Within ML-r2SCAN+rVV10 with HSE06 band edges, P21/c PrCuS2(001) on P63/mmc MoSe2(0001) (remark: 4f levels left out) is found to have a valence band lineup (PrCuS2 measured from MoSe2) of -0.22 eV.